Rough figures, taken from calculations and perturbed at random.

Property: metastable transition level above valence band (0/-1); system: the C_N–F_i center in GaN (remark: C_N–F_i can rearrange into a lower defect); approximate DFT-r2SCAN value: 1.4 eV.
For a system consisting of the Mn-for-Ga or Mn-for-In substitution at the heterointerface of In0.25Ga0.75As on (001)-oriented GaAs (1.56×10¹⁴ cm⁻²), the approximate DFT-HSE06 segregation energy (from the interior of In0.25Ga0.75As) is about -0.03 eV.
With exchange and correlation described by approximate HSE06 with spin–orbit coupling, the hole barrier from the first layer into the second for the AlSb0.4375As0.5625/InSb0.125As0.875 interface, pseudomorphic on InAs(001) is -0.08 eV.
The metastable transition level below conduction band (-2/-3) that approximate DFT-HSE06 assigns to Ga on In's site next to a vacancy of In in bixbyite In2O3 (Ia-3) is 0.5 eV.
